Approximate values: calculated results with some random noise added.

Question: For interstitial P (P_i) diffusion in wurtzite BeO (1- charge state), what is the migration barrier (in all three dimensions) in approximate HSE06? Answer: about 1.2 eV.
This section concerns Ca on Al's site next to Zr on Al's site in alpha-Al2O3 (R-3c), whose transition level above valence band (0/-1) in approximate r²SCAN is about 6.07 eV.
The approximate r2SCAN+rVV10 with HSE06 band edges value of the conduction offset (film less substrate) for AlInP2 (112) [zincblende (110)] on PbBr2 (100) is about 0.13 eV.
In the case of monolayer MoO3 stacked on monolayer MoSi2N4 (remark: unreliable, as it has next to no gap), the electron barrier from the lower sheet into the upper from approximate r2SCAN+rVV10 with HSE06 band edges is -1.33 eV.
The table lists the approximate HSE06 binding energy (positive if they attract) (Fermi level at the valence band's top) for a N-on-S substitution adjacent to a Ta-on-W substitution in 2H-WS2 (P6_3/mmc, #194) as about -0.06 eV.
The entry for a WSi2 (110) contact to GaSe monolayer records the approximate r2SCAN+rVV10 unrelaxed work of separation as 0.72 J/m².
The approximate r²SCAN value of the upper bound on the migration barrier (in all three dimensions) for the Al–vacancy pair moving on the Ga sublattice in β-Ga2O3 (3- charge state) (remark: r2SCAN's barrier changed by -0.31 eV from the smaller supercell to the larger, so it may not be converged in the cell's size) is 2.53 eV.
Turning to interstitial Si (Si_i) diffusion in polar orthorhombic HfO2 (neutral charge state), the approximate r²SCAN upper bound on the migration barrier (within the (0 1 0) plane) amounts to 1.5 eV.
The approximate r²SCAN data give the binding energy (positive if they attract) (O_N(-1) + v_N(-1) → O_N–v_N(-2)) for an O antisite on the N site adjacent to a vacancy on the N sublattice in sinoite (Si2N2O) (remark: v_N can rearrange into a lower defect) as 0.54 eV.
System: a F-on-O substitution adjacent to a vacancy on the Sr sublattice in antiferrodistortive TiSrO3 (remark: sensitive to the host's soft mode; the perfect host can distort, which the reference lacks); functional: approximate r²SCAN; lowest energy found relative to the nearest pair (charge -1, 4.73 Å apart): 0.04 eV.
At the approximate HSE06 level, the binding energy (positive if they attract) (Al_Ge(-1) + N_O(+4) → Al_Ge–N_O(+3)) for Al on Ge's site next to N on O's site in rutile GeO2 (P42/mnm) (remark: Al_Ge–N_O(+3) has rearranged away from the named sites; the host may rearrange around N_O(+4)) is 3.0 eV.
For C on O's site next to F on O's site in HfO2 (Pca21), we find the approximate HSE06 binding energy (positive if they attract) (between neutral defects) to be about 2.69 eV.
